formula, symmetry, system, theory, remark, result
Ba3Nb2O2(PO4)4, P-1, "Hf on Nb's site, in the growth that favours it most", ML-r2SCAN with HSE06 band edges, further charges may be stable, E_form (EF at midgap) -0.01 eV
InGeSe, R-3m, "N at the Se position (NSe), at the defect's most favorable μ limit", ML-r2SCAN+rVV10 with HSE06 band edges, further charges may be stable, E_form (EF at midgap) 2.18 eV
Be21Ag2Hg3GeTe25S2, Cc, "Li on Te's site, in the growth that favours it most", ML-r2SCAN with HSE06 band edges, further charges may be stable, E_form (EF at midgap) 2.17 eV
Cu2MgSiS4, I-42m, "Cu vacancy, in the growth that favours it most", ML-r2SCAN with HSE06 band edges, further charges may be stable, E_form (EF at midgap) -0.19 eV
yttrium heptatantalate, P-6c2, "Ta self-interstitial (Ta_i), at the defect's most favorable μ limit", ML-r2SCAN with HSE06 band edges, further charges may be stable, E_form (EF at midgap) -2.59 eV
Tl2GeTe, Cc, Pb at the Tl position (PbTl), "an ML model of the study of a defect (r2SCAN, against HSE06's band edges)", further charges may be stable, "defect formation energy (DFE) with EF at the center of the band gap, under defect-favoring growth conditions 0.30 eV"
Rb2Li4Gd4S9, C2/m, "Li vacancy, in the growth that favours it most", ML-r2SCAN with HSE06 band edges, further charges may be stable, E_form (EF at midgap) 0.31 eV
Mg12Se2S21, P3, "antisite S on the Mg sublattice (SMg), at the defect's most favorable μ limit", ML-r2SCAN with HSE06 band edges, further charges may be stable, E_form (EF at midgap) 1.29 eV